Estimated by a model fitted to DFT

When a film of fcc Al (111) on perovskite KMgH3 (100) is calculated with ML-predicted r2SCAN+rVV10 (remark: this method failed a lab check: work of separation), the work of separation is 0.44 J/m².
When a film of tetragonal W2B (101) on hexagonal CdSe (10-10) is calculated with ML-predicted r2SCAN+rVV10 (remark: this method failed a lab check: work of separation), the work of separation is 1.79 J/m².
We ran ML-predicted r2SCAN+rVV10 on the BiOCl (001)–Au (111) interface (remark: this method failed a lab check: a work of adhesion's change between two substrates) and found that its work of separation is 0.42 J/m².
We ran ML-predicted r2SCAN+rVV10 on a film of cubic Ta3Al2C (110) on cubic YB6 (110) and found that its work of separation is 3.54 J/m².
When a film of CsCl-type PrHg (111) on kagome CoSn (20-21) is calculated with ML-predicted r2SCAN+rVV10, the work of separation is 2.38 J/m².
We ran ML-predicted r2SCAN+rVV10 on I41/a SrWO4(112) on Immm Li2PdO2(001) and found that its work of separation is 0.73 J/m².
We ran ML-predicted r2SCAN+rVV10 on a film of cubic LaRu2 (100) on C15 YPt2 (100) and found that its work of separation is 4.13 J/m².
We ran ML-predicted r2SCAN+rVV10 on a film of Td-WTe2 (001) on wurtz-stannite Cu2ZnSiS4 (010) (remark: this method failed a lab check: work of separation) and found that its work of separation is 0.42 J/m².